non-crystalline SiAlYOxNy (Si:Al:Y = 88:6:6, O:N = 86:14) by an ML model of a learned potential => specific mass 2.54 g/cc
(2-12) Pt3Sn3Re8Se12S16 surface [P-1, No. 2] by ML-r2SCAN+rVV10 => specific surface energy 0.78 J/m^2